Estimates from a network trained on simulations for known or invented materials:

ML-r2SCAN run on Hf7SiO16 (P1, triclinic) finished: r2SCAN Eg w/o SOC = 5.01 eV
ML-r2SCAN run on lithium barium antimonide LiBaSb (Pnma, orthorhombic) finished: r2SCAN Eg w/o SOC = 0.94 eV
ML-r2SCAN run on Li3GeF7 (Cm, monoclinic) finished: r2SCAN Eg w/o SOC = 6.96 eV
ML-r2SCAN run on Mn4GaP3O13 (R3m, rhombohedral) finished: r2SCAN Eg w/o SOC = 1.90 eV
ML-r2SCAN run on B9H16N2O7V (P21, monoclinic) finished: r2SCAN Eg w/o SOC = 1.71 eV
ML-r2SCAN run on C3H16As2Mg2O8 (C2/c, monoclinic) finished: r2SCAN Eg w/o SOC = 5.25 eV
ML-r2SCAN run on BaHfSe3 (P-1) finished: r2SCAN Eg w/o SOC = 0.48 eV
ML-r2SCAN run on C6H4Li2GaNO6 (P21, monoclinic) finished: r2SCAN Eg w/o SOC = 4.06 eV
ML-r2SCAN run on strontium magnesium titanium oxide Sr2MgTi3O9 (Pnma, orthorhombic) finished: r2SCAN Eg w/o SOC = 2.54 eV
ML-r2SCAN run on BaCa8HgP3F11 (Pc) finished: r2SCAN Eg w/o SOC = 1.50 eV
ML-r2SCAN run on PdTeS4 (C2/m, monoclinic) finished: r2SCAN Eg w/o SOC = 0.18 eV
ML-r2SCAN run on magnesium gallium aluminum oxide Mg2GaAlO5 (Ima2, orthorhombic) finished: r2SCAN Eg w/o SOC = 3.79 eV